Machine-learning estimates, not calculations

According to surrogate HSE06, a complex of Ca substituting for Si and a single Y atom replacing Si at nearest-neighbour separation in alpha-quartz SiO2 in P3221 has an energy released by the reaction Ca_Si(-1) + Y_Si(-1) → Ca_Si–Y_Si(-2) of 0.2 eV.
According to ML-HSE06, Ta on B's site next to W on B's site in bulk hexagonal BN has a binding energy (positive if they attract) (Fermi level at the conduction band's bottom) of 1.34 eV.